Estimates, from a fitted model

# ML-estimated band gap [eV]; ML-estimated polycrystalline bulk modulus [gigapascals]
ordered CsI₁.₅Br₀.₅, 2.8 9.6
BaZn2N2, 1.4 90
CdCu₁.₂Ag₀.₈SnSe₄, 0.9 54
indium copper selenide In₁.₀₅Cu₀.₀₈Se₂.₉₂, 1.4 25.0
barium niobium aluminum oxide Ba₂NbAlO₆, 3.8 163
calcium iron nickel sulfide CaFe₀.₉₉Ni₀.₀₁S₃, 0.9 52
samarium scandium selenide Sm₁.₃₈Sc₂.₆₂Se₆, 1.1 69
magnesium strontium scandium sulfide Mg₀.₈Sr₀.₂Sc₂S₄, 2.7 78
N₈Se₃Tb₄Zn₉, 1.9 112
ClFeO₂Pb, 2.0 60
magnesium tin antimonide MgSnSb₂, 0.69 43.9
CaLaC2O6F, 6.5 89
Ag₂CaGeSe₄, 1.4 41.1
I4/m Sr1.5Ba0.5CaMoO6, 2.8 112
Nb₃O₁₂RbSi₂, 3.8 92
Si4Pb2O9F2, 5.0 75
AgH₃Rb₂S₃, 3.3 15.1
strontium scandium lithium telluride SrScLiTe₃, 1.6 36.6
P2₁/c CeTl₂P₂S₆.₈₆O₀.₁₄, 2.4 27.4
BHo₃P₃Sb, 0.77 88
copper tin indium sulfide Cu₃Sn₂In₃S₈, 1.3 51
Ag₃Ca₄O₉RuTb, 1.7 107
Gd2TeCl4, 3.1 43.4
cesium strontium phosphide Cs₄Sr₃P₄, 1.3 22.1
Sb₀.₈P₁.₂Pt, 0.31 200
zinc silicide ZnSi₂, 0.9 80
sodium lanthanum oxide NaLaO₂, 5.2 78
HgO₃RbSb, 2.8 32.6
CuInS₀.₃₆Te₁.₆₄, 1.0 48.4
PrS₃Yb, 1.7 80
calcium erbium fluoride Ca₀.₉₉Er₀.₀₁F₂.₀₂₄ (Fm-3m), 11.3 84
Ca2MgSb2, 1.1 38.1